Machine-learning estimates, not calculations

formula; functional; remark; ideal work of separation [J m⁻²]
hexagonal TaSi2(10-10)/cubic KBr(110) junction; surrogate r2SCAN+rVV10; this method failed a lab check: work of separation; 0.97
orthorhombic YSi(010)/monoclinic Te2O5(001) junction; surrogate r2SCAN+rVV10; this method failed a lab check: work of separation; 2.65
hexagonal Ti2AlC(0001)/monoclinic LiTa3O8(110) junction; surrogate r2SCAN+rVV10; this method failed a lab check: work of separation; 2.49
Tl(0001) coating on β-gallia-type Al2O3(100); surrogate r2SCAN+rVV10; this method failed a lab check: a work of adhesion's change between two substrates; 0.45